Surrogate-model predictions

formula & method & remark & result \\
\hline
film of cubic Fe(100) on orthorhombic SiSe2(010) & surrogate r2SCAN+rVV10 & this method failed a lab check: work of separation & work of separation per unit area 1.88 J/m² \\
film of hexagonal Dy(0001) on cubic TbHg(100) & surrogate r2SCAN+rVV10 & - & work of separation per unit area 2.19 J/m² \\
film of tetragonal Y2BiO2(001) on cubic Ge(110) & surrogate r2SCAN+rVV10 & this method failed a lab check: work of separation & work of separation per unit area 2.45 J/m² \\
Sb(0001) on CaO(110) (rock salt structure) & surrogate r2SCAN+rVV10 & this method failed a lab check: a work of adhesion's change between two substrates & interface separation energy 0.65 J/m² \\
film of loellingite FeAs2(101) on tetragonal CdSnAs2(100) & surrogate r2SCAN+rVV10 & - & work of separation per unit area 1.17 J/m² \\
film of face-centered cubic Al(111) on tetragonal NdOBr(001) & surrogate r2SCAN+rVV10 & this method failed a lab check: work of separation & work of separation per unit area 0.25 J/m² \\
film of cubic Fe(100) on trigonal AgScSe2(0001) & surrogate r2SCAN+rVV10 & this method failed a lab check: work of separation & work of separation per unit area 1.3 J/m² \\
film of hexagonal NdGa2(10-11) on orthorhombic KCuO2(110) & surrogate r2SCAN+rVV10 & this method failed a lab check: work of separation & work of separation per unit area 2.52 J/m² \\
film of monoclinic TiO(20-1) on hexagonal NbN(10-12) & surrogate r2SCAN+rVV10 & - & work of separation per unit area 3.76 J/m² \\
Pm-3m Ba3SnO(110) on F-43m NbRuSb(110) & surrogate r2SCAN+rVV10 & this method failed a lab check: work of separation & work of separation per unit area 1.26 J/m² \\
film of CsCl-type YAg(100) on tetragonal TiAl(110) & surrogate r2SCAN+rVV10 & - & work of separation per unit area 2.45 J/m² \\
film of cubic TmAu(100) on CsCl-type TbMg(100) & surrogate r2SCAN+rVV10 & - & work of separation per unit area 2.83 J/m² \\
Fm-3m NaF(100) on I-42d AgAlS2(110) & surrogate r2SCAN+rVV10 & - & work of separation per unit area 0.43 J/m² \\
film of monoclinic ScNbO4(110) on orthorhombic Sr2SnS4(010) & surrogate r2SCAN+rVV10 & - & work of separation per unit area 0.81 J/m² \\
film of orthorhombic V3B4(110) on orthorhombic LaRh(010) & surrogate r2SCAN+rVV10 & - & work of separation per unit area 2.46 J/m² \\
Pm-3m TmMg(110) on I-43d Th3Sb4(110) & surrogate r2SCAN+rVV10 & this method failed a lab check: work of separation & work of separation per unit area 1.76 J/m² \\
film of 3C-Ag(111) on face-centered cubic Au(110) & surrogate r2SCAN+rVV10 & - & work of separation per unit area 2.25 J/m² \\
film of orthorhombic PbBi2S4(001) on tetragonal Sr3Ti2O7(001) & surrogate r2SCAN+rVV10 & - & work of separation per unit area 0.43 J/m² \\
film of cubic RuAl(110) on cubic YB6(110) & surrogate r2SCAN+rVV10 & - & work of separation per unit area 4.04 J/m² \\
Pm-3m RuAl(111) on Fm-3m NiSi2(110) & surrogate r2SCAN+rVV10 & - & work of separation per unit area 4.43 J/m² \\
Ni(001) on BaWO4(001) (scheelite structure) & surrogate r2SCAN+rVV10 & this method failed a lab check: a work of adhesion's change between two substrates & interface separation energy 1 J/m² \\
film of monoclinic CuAl(11-2) on cubic NbRuSb(110) & surrogate r2SCAN+rVV10 & this method failed a lab check: work of separation & work of separation per unit area 2.81 J/m² \\
Fm-3m PbF2(110) on Pnma SrZrO3(001) & surrogate r2SCAN+rVV10 & - & work of separation per unit area 1.38 J/m² \\
Pnma Ru2Si(001) on Cmcm LaRh(010) & surrogate r2SCAN+rVV10 & - & work of separation per unit area 2.98 J/m² \\